formula, space group, system, functional, remark, transition level above valence band (+1/0) [eV]
Cu2CdGeTeSe3, "Cm, no. 8", Mg_{Cd} center, ML-HSE06 hybrid DFT, further charges may be stable, 0.0
LaTa3O9, "Pnma, no. 62", Zr_{La} center, ML-HSE06 hybrid DFT, further charges may be stable, 4.0